Rough figures, taken from calculations and perturbed at random

F at an O site beside B replacing a Mg atom in MgO (space group Fm-3m) was studied in approximate HSE06 (remark: B_Mg–F_O can rearrange into a lower defect), where its binding energy (positive if they attract) (B_Mg(+1) + F_O(+1) → B_Mg–F_O(+2)) equals 0.3 eV.

Within approximate HSE06, the La_Hf-La_Hf complex in monoclinic HfO2 (remark: the host may rearrange around La_Hf–La_Hf(0)) is found to have a neutral-state association energy of 1.51 eV.

Within approximate HSE06, a nearest-neighbor pair of scandium substituting for zirconium and niobium in place of one zirconium atom in monoclinic ZrO2 (space group P21/c) is found to have an energy gain upon Nb_Zr(+1) + Sc_Zr(-1) → Nb_Zr–Sc_Zr(0) of -0.11 eV.

Li at a site normally held by Be and the V_O defect side by side in wurtzite BeO (space group P63mc) was studied in approximate HSE06 (remark: some electrons of Li_Be–v_O(-4) may be the host's own; Li_Be–v_O(-4) has rearranged away from the named sites; Li_Be–v_O(-4) may not be converged; v_O(-3) has rearranged away from the named sites), where its charge-conserving binding energy for Li_Be(-1) + v_O(-3) → Li_Be–v_O(-4) equals -1.24 eV.

Within approximate HSE06, N on the O site next to a Zn interstitial in B4 ZnO is found to have a neutral complex dissociation energy of 2.25 eV.

Within approximate HSE06, Mg in place of one Al atom next to an Y atom occupying an Al site in alpha-Al2O3 (space group R-3c) is found to have a binding energy of the pair in charge state +1 of 0.76 eV.

Within approximate HSE06, yttrium in place of one hafnium atom beside magnesium replacing a hafnium atom in Hf0.5Zr0.5O2 in hafnia's polar orthorhombic form, with Hf and Zr in alternate (001) planes (remark: Mg_Hf–Y_Hf(-3) can rearrange into a lower defect; Mg_Hf–Y_Hf can rearrange into a lower defect) is found to have a binding energy (positive if they attract) (Mg_Hf(-2) + Y_Hf(-1) → Mg_Hf–Y_Hf(-3)) of -0.33 eV.

Within approximate HSE06, C at a site normally held by Si directly beside S on the O sublattice in α-quartz SiO2 (space group P3221) (remark: C_Si–S_O can rearrange into a lower defect) is found to have a binding energy (positive if they attract) (Fermi level at mid-gap) of 0.78 eV.

Within approximate HSE06, a complex of a germanium atom occupying an aluminum site and sulfur substituting for nitrogen in wurtzite AlN is found to have a binding energy for Ge_Al(-1) + S_N(0) → Ge_Al–S_N(-1) of 0.74 eV.

Mg on Cu's site next to Na on Cu's site in Cu2O (space group Pn-3m) was studied in approximate HSE06, where its fixed-charge binding energy for Mg_Cu(+1) + Na_Cu(0) → Mg_Cu–Na_Cu(+1) equals 0.73 eV.

P substituting for N in the first coordination shell of an interstitial H atom in alpha-GaN was studied in approximate HSE06, where its fixed-charge binding energy for P_N(0) + H_i(-1) → P_N–H_i(-1) equals 0.73 eV.

Within approximate HSE06, vanadium (V, which isn't a vacancy) on Si's site next to a vacancy of Si in 4H-SiC (space group P63mc) (remark: vanadium_Si–v_Si(0) can rearrange into a lower defect; vanadium_Si–v_Si can rearrange into a lower defect; v_Si can rearrange into a lower defect) is found to have a binding energy (positive if they attract) (vanadium_Si(0) + v_Si(0) → vanadium_Si–v_Si(0)) of 0.94 eV.